Estimates, from a fitted model

For each compound: ML-estimated Poisson's ratio; ML-estimated thermal conductivity k [W/mK]; ML-estimated melting point [K]; ML-estimated bulk modulus [GPa]; ML-estimated Young modulus [GPa]
Ho2AlO0.58N0.42 [P63/mmc]: 0.22, 14, 1936, 100, 170
PtTlZr3: 0.30, 10, 1834, 130, 150
HoPd2Sn2: 0.37, 20, 1538, 100, 79
Cd(NbO3)2: 0.32, 2.7, 1715, 150, 150
Ag0.9Ge0.1: 0.38, 63, 1000, 100, 73
Zr0.04Ti0.96C0.33N0.58: 0.20, 34, 3021, 270, 460
Cu3ZnO2: 0.40, 2.8, 1281, 100, 49
Ge4S5: 0.23, 1.9, 775, 22, 37
In0.9Mg0.1: 0.39, 46, 460, 42, 25
Ti6InSiC4: 0.20, 27, 2378, 170, 300
ZnSn3Te4: 0.28, 1.2, 909, 37, 54
Si0.75Ge0.25C1.017B0.019: 0.16, 100, 2400, 210, 410
Pd0.9619Co0.0506Mn0.975Te1.0125: 0.38, 1.7, 1171, 72, 54
W5O3: 0.33, 14, 2222, 320, 310
Ba0.92Ni4Sb4.1Sn7.9: 0.28, 19, 1051, 80, 110
Ho2Ni3P5: 0.26, 15, 1604, 140, 190